Estimated by a model fitted to DFT

Crystal & Functional & Remark & Work of separation [J/m2] \\
\hline
R-3m Bi(01-15) on Fm-3m CaF2(111) & estimated r2SCAN+rVV10 & this method failed a lab check: work of separation & 0.18 \\
film of MAX-phase Ti₂AlN (0001) on hexagonal TaB₂ (0001) & estimated r2SCAN+rVV10 & - & 7.23 \\
Cmcm YGe(001) on I-42d MgSiAs2(110) & estimated r2SCAN+rVV10 & this method failed a lab check: work of separation & 1.46 \\
film of tetragonal NbAs (001) on trigonal HfTe₂ (0001) & estimated r2SCAN+rVV10 & - & 1.88 \\
P63/mmc MoSe2(0001) on Fm-3m Ba2MgWO6(111) & estimated r2SCAN+rVV10 & - & 0.44 \\
interface between Pb (111) and CoSi (110) & estimated r2SCAN+rVV10 & this method has passed no lab check, and failed one on pairs that react & 1.29 \\
film of tetragonal Ti₅Si₄ (001) on rock-salt LaBi (100) & estimated r2SCAN+rVV10 & - & 1.7 \\
film of hexagonal Ru (101̄0) on hexagonal MgB₂ (101̄1) & estimated r2SCAN+rVV10 & - & 4.12 \\